Machine-learning estimates, not calculations

A substitutional Ti impurity at the W site next to a substitutional N impurity at the S site in tungstenite (WS2) (P63/mmc) was studied in ML-predicted HSE06 (remark: shallow levels aren't counted), where its (2-/-) defect level above the top of the valence band equals 0.9 eV.
Within surrogate r2SCAN, Ru hopping between interstitial positions in monoclinic HfO2 (P21/c) (1+ charge state) is found to have a migration barrier of 3.1 eV.
Within ML-HSE06, a Ga vacancy next to a substitutional Fe impurity at the Ga site in CuAu-type InGaAs2 (compositionally ordered alloy) is found to have an association energy for Fe_Ga^0 + V_Ga^- + h⁺ -> (Fe_Ga–V_Ga)^0 (positive means attraction) of 0.29 eV.
A substitutional Zr impurity at the Hf site next to a substitutional Na impurity at the Si site in zircon-type HfSiO4 was studied in ML-predicted HSE06, where its association energy for Na_Si^2- + Zr_Hf^0 -> (Na_Si–Zr_Hf)^2- (positive means attraction) equals 0.31 eV.
Within ML-estimated HSE06, an interstitial Mn atom next to a substitutional As dopant in cubic diamond (C) (remark: shallow levels aren't counted) is found to have a (2+/3+) defect level above the top of the valence band of 0.86 eV.
A substitutional Mn impurity at the Al site next to a substitutional Ag impurity at the Al site in wurtzite AlN (P63mc) was studied in ML-HSE06, where its association energy for Ag_Al^0 + Mn_Al^2+ -> (Ag_Al–Mn_Al)^2+ (positive means attraction) equals 0.4 eV.
Within surrogate HSE06, a Si vacancy next to a substitutional Li impurity at the Si site in β-Si3N4 (remark: shallow levels aren't counted) is found to have a (0/+) defect level above the top of the valence band of 0.54 eV.
Interstitial Cu next to interstitial Mn in cubic Y2O3 (Ia-3) was studied in surrogate HSE06, where its association energy for Cu_i^+ + Mn_i^0 -> (Cu_i–Mn_i)^+ (positive means attraction) equals 0.39 eV.
Ni hopping between interstitial positions in 3C-SiC (F-43m) (2+ charge state) was studied in surrogate r2SCAN, where its migration barrier equals 2.79 eV.
A substitutional Y impurity at the In site next to a substitutional Ca impurity at the In site in ZB InP was studied in ML-estimated HSE06, where its association energy for Fermi energy at the valence band edge (positive means attraction) equals -0.04 eV.
Te hopping between interstitial positions in cuprite Cu2O (Pn-3m) (4+ charge state) was studied in ML-predicted HSE06, where its migration barrier equals 1.04 eV.
A substitutional F impurity at the O site next to a substitutional Ca impurity at the In site in bixbyite In2O3 was studied in ML-estimated HSE06 (remark: shallow levels aren't counted), where its (0/+) defect level above the top of the valence band equals 0.33 eV.
Within ML-HSE06, a substitutional O impurity at the P site next to a substitutional La impurity at the Ga site in cubic GaP (remark: shallow levels aren't counted) is found to have a (0/+) defect level above the top of the valence band of 1.34 eV.
Cl on O's site next to Ga on Ti's site in anatase TiO2 (I41/amd) was studied in ML-HSE06, where its association energy for neutral pair from neutral constituents (positive means attraction) equals 3.51 eV.
Within estimated r2SCAN, As migration by the interstitial mechanism in GeO2 (P3121) (α-quartz, charge +1) is found to have a migration barrier of 0.98 eV.
Ge hopping between interstitial positions in diamond-cubic Si (Fd-3m) (2- charge state) was studied in ML-predicted HSE06, where its migration barrier equals 0.88 eV.